Rough figures, taken from calculations and perturbed at random.

The approximate PBE0 data give the trap level Et − Ev (+1/0) for a Li_Mg center in rocksalt magnesium oxide as 0.5 eV.
For the Ge–vacancy pair moving on the Ni sublattice in nickel disilicide (#225, fluorite-type) (remark: In r2SCAN the search met a form with two or more host atoms on other elements' sites, 3.1 eV under the path's top), we find the approximate r2SCAN migration barrier for 3D percolation to be 3.39 eV.
With exchange and correlation described by approximate HSE06, the complex binding energy (positive means attraction) for neutral pair from neutral constituents for N on Ge's site next to S on Ge's site in diamond-cubic Ge (Fd-3m) is 1.91 eV.
Result for As_Si at the a-Pt0.50Si0.50/Si contact (plane 3, site 1, 4 Si neighbours, sample 3), approximate HSE06 with spin–orbit coupling level, ΔΦBn: -0.62 eV.
What does approximate HSE06 give for the trap level Et − Ev (0/−2) of a nearest-neighbor La_Hf–Sc_Hf pair in ordered Hf0.5Zr0.5O2 (#7, chemically ordered alloy) (remark: the host may rearrange around La_Hf–Sc_Hf(0))? about 1.1 eV.
Estimated partitioning energy (bulk In0.25Ga0.75N minus bulk GaN) for the In0.25Ga0.75N/GaN(0001) heterostructure with an interfacial N atom replaced by O (at a coverage of 2.85 × 10¹⁴ atoms cm⁻²) (approximate r2SCAN): -0.60 eV.
The value we adopt for the approximate r2SCAN migration energy along [0 1 0] of Fe hopping between interstitial positions in yttrium fluoride (#62, orthorhombic, triply positive, unpaired electrons: 5) is 1.8 eV.
Within approximate r2SCAN (VASP, relaxed), the ΔΦBn for S for Ge in plane 1 (site 3, with 1 Ti, 2 Ge and 1 Si as neighbours) at a contact of amorphous Ti0.33(Si,Ge)0.67 on Si0.5Ge0.5, sample 2 comes to about -0.70 eV.
The trap level Et − Ev (0/−1) that approximate HSE06 assigns to a nearest-neighbor C_i–H_i pair in silicon-I is 0.89 eV.
The short answer is that the approximate r2SCAN with HSE06 band edges φBp for a Ni3Ge contact to AlSb (001) (remark: this method failed its lab check) is about 0.31 eV.
Result for Cu(111) on CaWO4(001) (scheelite structure) (remark: this method failed a lab check: a work of adhesion's change between two substrates), approximate r2SCAN+rVV10 level, reversible work per unit area to separate the interface into two free surfaces: 0.9 J m⁻².
If you need the work per unit area to separate the interface into two free surfaces for Fd-3m Ca2Ta2O7(100) on F-43m BN(110), approximate r2SCAN+rVV10 gives about 1.37 J m⁻².
Q: What is the approximate HSE06 with spin–orbit coupling conduction band offset ΔEc (positive if lower in Si0.75Ge0.25) for Si0.75Ge0.25/Si0.90625Ge0.09375 on Si0.75Ge0.25(001)? A: -0.2 eV.
In the approximate dielectric-dependent hybrid with spin–orbit coupling description of a PbSn0.25Ti0.75O3/KTaO3 heterostructure, strained to SrTiO3 (001), the valence band offset ΔEv (positive if lower in KTaO3) is about 1.18 eV.
For vanadium in Ni at 850 K, we find the approximate r2SCAN grain boundary segregation energy for the lowest-energy site to be -0.39 eV.
If you need the migration barrier for 3D percolation for Ca migration by the interstitial mechanism in SiGe (F-43m, ordered zinc-blende, charge +2), approximate HSE06 gives 1.68 eV.
Checked the approximate HSE06 metastable trap level Et − Ev (0/−1) for a nearest-neighbor Al_Ti–Na_Sr pair in tetragonal strontium titanate (#140) (remark: sensitive to the host's soft mode; the perfect host can distort, which the reference lacks; the host may rearrange around Al_Ti–Na_Sr(0)) and got 0.2 eV.
Q: What is the approximate HSE06 trap depth Ec − Et (−1/−2) for a nearest-neighbor C_N–Ca_Al pair in wurtzite aluminum nitride (#186)? A: 2.61 eV.
